Machine-learning estimates, not calculations

cubic Y2C3(110)/cubic PrH2(110) interface | surrogate r²SCAN+rVV10 | interfacial work of separation: 2.02 J/m²
orthorhombic Bi2TeO6(110)/orthorhombic Bi2MoO6(110) interface | surrogate r²SCAN+rVV10 | interfacial work of separation: 0.98 J/m²
rhombohedral SmSI(0001)/tetragonal BaTe3(101) interface | surrogate r²SCAN+rVV10 | interfacial work of separation: 0.25 J/m²
P6/mmm TaB2(0001) on Pnma PtSi(101) | surrogate r²SCAN+rVV10 | interfacial work of separation: 4.27 J/m²
Ag(111) in contact with rhenium trioxide-type ReO3(110) | surrogate r²SCAN+rVV10 (remark: this method has passed no lab check, and failed one on pairs that react) | interfacial work of separation: 0.67 J/m²
F-43m TiNiSn(110) on P42/mnm RuIn3(001) | surrogate r²SCAN+rVV10 | interfacial work of separation: 2.28 J/m²
Pmmn Ag3Sn(100) on R-3m B6As(01-12) | surrogate r²SCAN+rVV10 (remark: this method failed a lab check: work of separation) | interfacial work of separation: 2.01 J/m²
cubic Co2MnGe(110)/cubic BaNbO3(100) interface | surrogate r²SCAN+rVV10 | interfacial work of separation: 2.27 J/m²
Fm-3m ZrO2(110) on Pna21 ZnSiN2(010) | surrogate r²SCAN+rVV10 | interfacial work of separation: 1.67 J/m²
cubic TiIr3(100)/tetragonal TiAl3(001) interface | surrogate r²SCAN+rVV10 | interfacial work of separation: 6.55 J/m²
orthorhombic HfSi(210)/tetragonal Nb5Si3(100) interface | surrogate r²SCAN+rVV10 | interfacial work of separation: 3.68 J/m²
Pnma Pt2Ge3(001) on I4/m Nb21S8(100) | surrogate r²SCAN+rVV10 | interfacial work of separation: 3.05 J/m²